# ML estimates for real and hypothetical materials (not calculations)

Calculations on KIn2Cu9TeSe24 (space group Cm, #8) with ML-r2SCAN+rVV10 yield a shear modulus μ of 15.6 GPa. Calculations on a H_i center in Cs2GaAlS4 (space group I-4, #82) (in the growth limit that most favours this defect) with ML-r2SCAN with HSE06 band edges (remark: further charges may be stable) yield a formation energy (EF = Eg/2) of 1.74 eV. Calculations on Li2CaZrF8 (space group Cmce, #64) with ML-r2SCAN yield a hole mass of 9.2 m0. Calculations on the Ta2Se/monolayer h-BN contact with ML-r2SCAN+rVV10 yield an energy per unit area to separate the interface into unrelaxed slabs of 0.30 J m-2. Calculations on bilayer PdS2 with ML-r2SCAN+rVV10 (remark: this method failed a lab check) yield a W_sep of 0.400 J m-2. With ML-r2SCAN, we obtain for Rb2ZnBr4 (rubidium tetrabromozincate) (space group P2_1/m, #11) an electronic contribution to the dielectric constant from r2SCAN of 2.79. With ML-r2SCAN, we obtain for MgTiCu4Sn2 (space group P4/mmm, #123) a predicted band-gap energy of 0.00 eV. Calculations on Al–Zr–Si–Hf–O glass (20.2 at.% Al, 7.7 at.% Zr, 5.9 at.% Si, 2.9 at.% Hf and 63.3 at.% O) with ML-r2SCAN with HSE06's shift (remark: a learned potential made the glass; this method failed a lab check) yield a predicted Tauc band gap of 5.61 eV. With ML-r2SCAN with HSE06 band edges, we obtain for a Cl_O center in 6H-Ba4Ta2O9 (space group P6_3/m, #176) (in the growth limit that most favours this defect) (remark: further charges may be stable) a formation energy (EF = Eg/2) of 0.78 eV. Calculations on the (001) face of InMnIr (space group P4/nmm, #129) with ML-r2SCAN yield a work function Φ of 3.80 eV. Calculations on PrCo10Ga3 (space group Fmm2, #42) with ML-HSE06 (remark: 4f levels left out) yield a predicted band-gap energy of 0.00 eV. With ML-r2SCAN, we obtain for the (111) surface of Rb2AlCuO4 (space group P1) a specific surface energy of 0.50 J m-2. Calculations on KCuTeO6 (space group P312, #149) with ML-r2SCAN yield a CBM effective mass of 7.5 m0. With ML-r2SCAN+rVV10, we obtain for a Pt (001)/anti-CdI2-structured Ta2C (01−11) stack (remark: this method failed a lab check) an ideal work of separation of 5.07 J m-2. Calculations on Y5BiS4 (space group C2/m) with ML-r2SCAN (remark: without LO-TO splitting) yield a highest optical phonon frequency at Γ of 284 1/cm. Calculations on the SrZrxSn1−xO3 (x = 0.75)/LaAlxY1−xO3 (x = 0.5) heterojunction (substrate: SrZr0.75Sn0.25O3(001)) with an ML model of a dielectric-dependent hybrid with spin–orbit coupling (remark: this method failed a lab check) yield a CBO (LaAl0.5Y0.5O3 − SrZr0.75Sn0.25O3) of 0.86 eV. Calculations on the (10-11) face of Ca3SbN (space group P6_3/mmc, #194) with ML-r2SCAN yield a specific surface energy of 0.97 J m-2. With ML-r2SCAN+rVV10, we obtain for Zr–Sr–Al–O glass (25.9 at.% Zr, 8 at.% Sr, 2.6 at.% Al and 63.6 at.% O) (remark: a learned potential made the glass) a per-atom formation energy of -3.58 eV atom⁻¹. Calculations on a neutral V_Ga center in La3Ga3CoSnIr5 (space group I-42m, #121) (Ga-rich) with ML-r2SCAN yield a defect formation enthalpy ΔHf of 2.57 eV. Calculations on the (11-20) face of ordered Ga1.5Al1.5O4 (space group R3m, #160) (from the bulk band edges) with ML-r2SCAN+U yield an ionization potential (IP) of 6.01 eV. Calculations on La3Ga2Br2 (space group C2/m) with ML-r2SCAN+rVV10 yield a predicted band-gap energy of 0.00 eV. Calculations on a V_Li center in CsLi4BS4 (space group P-43m, #215) with ML-DD-RSH-CAM (remark: further charges may be stable) yield an E(0/-) - E_VBM of 1.47 eV. With an ML model of a dielectric-dependent hybrid with spin–orbit coupling, we obtain for β-AlGaO3/β-In0.25Ga1.75O3 on β-Al0.5Ga1.5O3(010) (remark: this method failed a lab check) a VBO (β-AlGaO3 − β-In0.25Ga1.75O3) of 0.00 eV. Calculations on a V_O center in C13H19NO3 (space group P2_1, #4) with ML-r2SCAN with HSE06 band edges (remark: further charges may be stable) yield an E(+/0) - E_VBM of 1.02 eV.